Estimated by a model fitted to DFT

{"formula": "polar orthorhombic HfO2", "case": "B(Hf) diffusing via V(Hf) carrying total charge -5", "xc": "estimated HSE06", "migration barrier [eV]": 2.21}
{"formula": "silicon", "case": "mobile interstitial Br with charge -1", "xc": "surrogate r2SCAN", "hopping barrier for long-range diffusion [eV]": 1.02}